Machine-learning estimates, not calculations

Pd3Te2(010) (Cmcm)/Pt2Si(112) (I4/mmm)
functional: ML-predicted r2SCAN+rVV10
interface separation energy: 2.3 J m-2

ZnGeN2(010) (Pna21)/Ta2O5(110) (C2/c)
functional: ML-predicted r2SCAN+rVV10
interface separation energy: 1.3 J m-2

AlSb(110) (F-43m)/CuCl(110) (F-43m)
functional: ML-predicted r2SCAN+rVV10
interface separation energy: 0.5 J m-2

Cmcm Pd3Te2(021) on P63/mmc Re(10-10)
functional: ML-predicted r2SCAN+rVV10
interface separation energy: 3.1 J m-2

I4/mcm CuAl2(101) on Im-3m Na(110)
functional: ML-predicted r2SCAN+rVV10
interface separation energy: 1.2 J m-2

NiGe(001) (Pnma)/YAg(100) (Pm-3m)
functional: ML-predicted r2SCAN+rVV10
interface separation energy: 3.2 J m-2

P312 SrGeTeO6(0001) on P63/mmc K3As(0001)
functional: ML-predicted r2SCAN+rVV10
interface separation energy: 1.3 J m-2

PtSi(011) (Pnma)/FeNi(101) (P4/mmm)
functional: ML-predicted r2SCAN+rVV10
interface separation energy: 3.2 J m-2

Pt3Ge2(001) (Pnma)/ThN(111) (Fm-3m)
functional: ML-predicted r2SCAN+rVV10
interface separation energy: 3.4 J m-2

TiN(001) on a Ni2Si(100) (Co2Si structure) substrate
functional: ML-predicted r2SCAN+rVV10
remark: this method has passed no lab check, and failed one on pairs that react
work of interfacial separation per unit area: 2.1 J m-2

Pd(100) (Fm-3m)/Zr5Si3(10-11) (P63/mcm)
functional: ML-predicted r2SCAN+rVV10
interface separation energy: 4.7 J m-2

InBi(102) (P4/nmm)/YTaO4(001) (P2/c)
functional: ML-predicted r2SCAN+rVV10
remark: this method failed a lab check: work of separation
interface separation energy: 0.5 J m-2

P21/c Pd7Se2(10-1) on P42/n Zr3Si(100)
functional: ML-predicted r2SCAN+rVV10
interface separation energy: 4.3 J m-2

NbSe3(001) (P21/m)/ZrN(100) (Fm-3m)
functional: ML-predicted r2SCAN+rVV10
interface separation energy: 1.6 J m-2

In(101) on TiSi2(111) (C49 structure)
functional: ML-predicted r2SCAN+rVV10
remark: this method has passed no lab check, and failed one on pairs that react
work of interfacial separation per unit area: 1.3 J m-2

Cs(100) (Im-3m)/HfB2(10-11) (P6/mmm)
functional: ML-predicted r2SCAN+rVV10
interface separation energy: 0.7 J m-2

TmTl(111) (Pm-3m)/B6As(01-12) (R-3m)
functional: ML-predicted r2SCAN+rVV10
remark: this method failed a lab check: work of separation
interface separation energy: 2.5 J m-2

RbHoSe2(10-11) (R-3m)/GeTe(100) (Fm-3m)
functional: ML-predicted r2SCAN+rVV10
interface separation energy: 0.4 J m-2

NiAl(110) on a GaN(11−20) (wurtzite structure) substrate
functional: ML-predicted r2SCAN+rVV10
remark: this method failed its lab check
work of interfacial separation per unit area: 1.6 J m-2

TiAl3(001) (I4/mmm)/Fe2B(001) (I4/mcm)
functional: ML-predicted r2SCAN+rVV10
interface separation energy: 4.3 J m-2

Hf5Si3(0001) (P63/mcm)/ZrTe(10-11) (P-6m2)
functional: ML-predicted r2SCAN+rVV10
interface separation energy: 2.5 J m-2

YAg(110) (Pm-3m)/GdVO4(110) (I41/amd)
functional: ML-predicted r2SCAN+rVV10
remark: this method failed a lab check: work of separation
interface separation energy: 1.8 J m-2

LaCuOSe(100) (P4/nmm)/RbDyS2(10-14) (R-3m)
functional: ML-predicted r2SCAN+rVV10
interface separation energy: 1.1 J m-2

PaIr3(100) (Pm-3m)/TiAlN2(110) (P4/mmm) [rock salt (100)]
functional: ML-predicted r2SCAN+rVV10
interface separation energy: 4 J m-2

Fm-3m Ag(111) on I4/mmm Y2BiO2(103)
functional: ML-predicted r2SCAN+rVV10
interface separation energy: 1.2 J m-2

SrBi2Ta2O9(100) (Cmc21)/SrSnO3(010) (Pnma)
functional: ML-predicted r2SCAN+rVV10
interface separation energy: 1.8 J m-2

ZrRh3(111) (Pm-3m)/SrSb2O6(11-20) (P-31m)
functional: ML-predicted r2SCAN+rVV10
remark: this method failed a lab check: work of separation
interface separation energy: 2.9 J m-2

MgPd(110) (Pm-3m)/InAs(100) (F-43m)
functional: ML-predicted r2SCAN+rVV10
remark: this method failed a lab check: work of separation
interface separation energy: 1.8 J m-2

Mo2GaC(10-10) (P63/mmc)/CoSn2(110) (I4/mcm)
functional: ML-predicted r2SCAN+rVV10
interface separation energy: 1.8 J m-2

InN(10-10) (P63mc)/Y2SiO5(11-1) (C2/c)
functional: ML-predicted r2SCAN+rVV10
interface separation energy: 1.1 J m-2

V3Sb(111) (Pm-3n)/Pt(111) (Fm-3m)
functional: ML-predicted r2SCAN+rVV10
interface separation energy: 5.1 J m-2

NiSb(10-11) (P63/mmc)/Ta(110) (Im-3m)
functional: ML-predicted r2SCAN+rVV10
interface separation energy: 3.5 J m-2